formula; theory; remark; electron barrier from the first layer into the second [eV]
NaTa0.25Sb0.75O3/BiGaO3 on SrTiO3(001); an ML model of a dielectric-dependent hybrid + SOC; this method failed a lab check; 0.51
SrZrO3/NaTaxSb1−xO3 (x = 0.5) heterojunction, strained to Sr0.5Pb0.5SnO3 (001); an ML model of a dielectric-dependent hybrid + SOC; this method failed a lab check; -1.26